Estimates for ideal, clean interfaces

[estimated r2SCAN+rVV10] MgCu2-type ScNi₂(111)/tetragonal TiAl(001) junction: work of separation W_sep = 4.7 J/m2